crystal; symmetry; theory; vibrational contribution to the free energy at 298 K [meV/atom]
Bi2Cd2Mg6O11; Pbcn, no. 60; ML-r2SCAN meta-GGA; 32
K6CuHf2O8; P-1; ML-r2SCAN meta-GGA; 7
AgZn5Al2Th2; Cmcm, no. 63; ML-r2SCAN meta-GGA; -35
MnGe2Cl6; P-31m, no. 162; ML-r2SCAN+U+rVV10; -36
Y2MnPO6; P21/c; ML-r2SCAN+U; 49
Rh2Fe2In2O9; Pbcm, no. 57; ML-r2SCAN+U; 42
Tl2MgSr4Te4Se3; I-4, no. 82; ML-r2SCAN+rVV10; -66
PaGdBa2O6; Fm-3m, no. 225; ML-r2SCAN meta-GGA; -4
SbMg2MnO6; R3, no. 146; ML-r2SCAN+U; 54
PdAcKO3; C2/m, no. 12; ML-r2SCAN meta-GGA; 4
Sr2GeO4; P-3m1; ML-r2SCAN meta-GGA; 22
Li2Ag3F14; P-1, no. 2; ML-r2SCAN meta-GGA; 13
HfPtMn; P63/mmc, no. 194; ML-r2SCAN meta-GGA; -43
AgIn5S8; F-43m; ML-r2SCAN meta-GGA; -19
NiPd(CN)6; Fm-3m; ML-r2SCAN meta-GGA; 81
CrYSO6; P-31c, no. 163; ML-r2SCAN+U; 68
GdSBr; P4/nmm; ML-r2SCAN meta-GGA; -36
SrPdBr4; I4/mcm; ML-r2SCAN meta-GGA; -56
Co2SbGa; Fm-3m, no. 225; ML-r2SCAN meta-GGA; -22
Ba3Po2PdCl12; P21/c, no. 14; ML-r2SCAN meta-GGA; -47
mercury sulfide (HgS); P3221, no. 154; ML-r2SCAN+rVV10; -48
Bi3SbO3; C2/m; ML-r2SCAN meta-GGA; -27
Mg2Na2Si2O7; Ama2, no. 40; ML-r2SCAN meta-GGA; 59
Zr2FeSr3O9; P63/mmc, no. 194; ML-r2SCAN+U; 20
silver thiogallate (AgGaS2); P63/mmc, no. 194; ML-r2SCAN meta-GGA; -23
Sm2CdS2O14Te2; P-1, no. 2; ML-r2SCAN+U; 45
tristrontium tungstate (Sr3WO6); P21/c, no. 14; ML-r2SCAN meta-GGA; 19
SnCaSr; P4/nmm, no. 129; ML-r2SCAN meta-GGA; -54
Sc8Zr3B3Se2S6; P1, no. 1; ML-r2SCAN+rVV10; 15
yttrium bromide (YBr3); R-3, no. 148; ML-r2SCAN+rVV10; -60
RuRaO3; P63/mmc, no. 194; ML-r2SCAN meta-GGA; 15
Mg4Te3Se; Pmm2; ML-r2SCAN+rVV10; -31